Estimates, from a fitted model

For each compound: ML-estimated fundamental gap [electronvolts]; ML-estimated hardness [GPa]
Rb0.2Cs0.8Cl: 7.92, 0.23
B0.3O0.7: 5.15, 4.2
Ta4AlSe8: 0.19, 4.9
K3Si2Au6ClO14: 2.35, 3.5
B0.04Tl1.96NiC4N4 (P21/c): 3.08, 1.6
HfCl0.6F0.4N: 3.26, 8
KCaSiO3F: 7.08, 4.9
BaHBr0.96Cl0.04: 4.41, 1.3
Sn0.01Ge0.99Te: 0.65, 1.1
Cd2Sn2As3P: 0.47, 3.5
Pb4S8Sb3Cl: 1.49, 0.72
Ca2YTaO6: 4.67, 8
TaFeNi2O6: 2.18, 10
ZnNiW3O8 (P63mc): 1.67, 11
Sr0.9Ca0.1O (Fm-3m): 5.63, 4.9
Cd0.05Zn0.95O (F-43m): 3.03, 4.6